Estimated by a model fitted to DFT

With estimated HSE06, we obtain for the Ag_W-Se_S pair in bulk 2H-WS2 a complex binding energy, Ag_W(-3) + Se_S(0) → Ag_W–Se_S(-3) of -0.12 eV.

Calculations on Ca on Ga's site next to a vacancy of Ga in InGaZnO4 (P2/m) (an ordered alloy) with ML-estimated HSE06 yield a fixed-charge binding energy (q = -1) of 0.75 eV.

With ML-estimated HSE06, we obtain for a nearest-neighbor pair of an extra, interstitial copper atom and arsenic substituting for boron in cubic BAs a pair binding energy (As_B(0) + Cu_i(-1) → As_B–Cu_i(-1)) of 0.83 eV.

With ML-HSE06, we obtain for the Zr_In substitutional defect in the first coordination shell of one Co atom in an interstitial position in bixbyite In2O3 (Ia-3) an energy gain upon Zr_In(+1) + Co_i(+1) → Zr_In–Co_i(+2) of -0.41 eV.